ML-r2SCAN+rVV10 gives Li65Mn35 metallic glass (at.%, 2.789 g/cm3) (remark: a learned potential made the glass) a formation energy of 0.29 eV/atom. ML-r2SCAN meta-GGA predicts that GdY7Ge2P2SeO24 [C2/c] has a mean electron mass of 3.1 m_e. ML-r2SCAN+rVV10 gives rhombohedral Au1 S2 Sn1 [R-3m] an energy of formation of -0.21 eV/atom. ML-HSE06+SOC gives In0.375Ga0.625As/In0.5Ga0.5As0.875P0.125 on GaP0.25Sb0.75(110) (remark: this method failed a lab check) an electron barrier from the first layer into the second of 0.08 eV. ML-r2SCAN+U predicts that an orthorhombic Ba1 Cu1 F1 O3 V1(100) slab [Cmmm] (from the bulk band edges) has an ionization energy of 3.89 eV. ML-r2SCAN meta-GGA gives Be5Au on AlGaN2(10-10) an interface energy of -0.24 J/m². ML-r2SCAN meta-GGA predicts that an orthorhombic Cr2 H7 Na1(201) slab [Cmmm] has a surface energy of 0.58 J/m2. ML-r2SCAN meta-GGA gives rhombohedral Be1 Mg1 S2 [R3m] (at a temperature of 300 K) an isotopically pure lattice thermal conductivity of 24.5 W/(m K).